Machine-learning estimates, not calculations

ML-estimated r2SCAN run on SiC (P63mc), In migration by the vacancy mechanism, 4H, on C's site, paired with a vacancy of C, charge +1 finished: migration energy = 6.31 eV
ML-estimated HSE06 run on monoclinic Ga2O3, single O interstitial and the C-on-O substitution side by side finished: binding energy (attraction positive) for C_O(0) + O_i(-2) → C_O–O_i(-2) = 1.03 eV
surrogate HSE06 run on alpha-Al2O3 (R-3c), substitutional Li on the Al site in the first coordination shell of Li substituting for Al finished: complex binding energy for total charge -4 = -1.89 eV
surrogate HSE06 run on cuprite (Cu2O), V_Cu-Ni_i complex finished: reaction energy gain for v_Cu(-1) + Ni_i(0) → v_Cu–Ni_i(-1) = 1.04 eV